MgGa2GeO6 [I-4c2] by ML-PBEsol → G 60 GPa
hexagonal lithium borohydride [No. 186] by ML-r2SCAN (remark: without LO-TO splitting) → highest-frequency Γ mode without LO–TO splitting 2587 1/cm